Every entry in this file is a machine-learned estimate of what the listed functional would return, not a calculated or measured result. Some random noise has been added.

For Rh(111) on Si-ended X1 oxyorthosilicate-type La2SiO5(010) with F impurities at 1.1e15 cm⁻² trapped beneath the film (remark: not checked against measurements), we find the ML-predicted r2SCAN relaxed separation work (lower of the values for leaving the impurity on the film or on the substrate) to be 1.0 J/m².
At the ML-predicted r2SCAN level, the relaxed work of adhesion for Sr(111) on W2B(101) (CuAl2 structure) with O at 7.4 atoms per nm² trapped beneath the film (remark: not checked against measurements) is 1.05 J/m².
When Au(111) bonded to pseudobrookite-type Ta3N5(011) with 1/2 ML of Cl in between (remark: this method failed its lab check) is treated with ML-predicted r2SCAN+rVV10, the work of adhesion (energy per area to part the interface into relaxed surfaces, leaving the impurity where the energy is lower) is 0.9 J/m2.
Based on ML-predicted r2SCAN+rVV10, the interfacial work of separation (both surfaces relaxed, impurity retained by the one that binds it more strongly) for the Ag(111)/B-ended TaB2(0001) (aluminium diboride structure) stack with Cl at 3.5 atoms per nm² between the layers (remark: this method has passed no lab check, and failed one on pairs that react) is estimated at 0.9 J/m².
With the ML-predicted r2SCAN functional, the relaxed interfacial work of separation for Ru(0001) bonded to Al2SiO5(001) (andalusite structure) with Ti at a coverage of 0.80 ML in between (remark: not checked against measurements) works out to 1.8 J/m2.
Within ML-predicted r2SCAN, the interfacial work of separation for the RuAl(110)/W-ended WC(0001) (tungsten carbide structure) junction incorporating 6.2 B atoms per square nanometre (remark: not checked against measurements) comes to 5.2 J/m².
For reference, the ML-predicted r2SCAN+rVV10 relaxed work of separation (cost per unit area of detaching the film, with the impurity on the more favourable face) for the Cu(111)/baddeleyite-type HfO2(111) stack with 10.3 atoms/nm² of B between the layers (remark: this method failed a lab check: a work of adhesion's change between two substrates) is 0.8 J/m2.
If you need the interfacial work of separation for an interface holding 10.5 atoms/nm² of F between Ta(110) and HfO2(001) (tetragonal zirconia structure) (remark: this method failed a lab check: a work of adhesion's change between two substrates), ML-predicted r2SCAN+rVV10 gives 0.96 J/m².
[ML-predicted r2SCAN+rVV10] The relaxed work of separation (cost per unit area of detaching the film, with the impurity on the more favourable face) for the Cu(111)/MgB2(10-11) (aluminium diboride structure) interface with Mn impurities at 8.9e14 cm⁻² (remark: this method has passed no lab check, and failed one on pairs that react) is 3.37 J/m².
Method: ML-predicted r2SCAN+rVV10; property: relaxed adhesion energy (work per area to split the interface, minimized over which surface keeps the impurity); structure: V-ended aluminium diboride-type VB2(0001) coated with Ir(111), with Zr at a coverage of 0.78 ML at the boundary (remark: this method has passed no lab check, and failed one on pairs that react); value: 4.5 J/m².
The entry for the interface between Cu(001) and valentinite-type Sb2O3(100) containing 6.8 atoms of B per square nanometre (remark: not checked against measurements) records the ML-predicted r2SCAN work of adhesion (energy per area to part the interface into relaxed surfaces, leaving the impurity where the energy is lower) as about 0.7 J/m2.
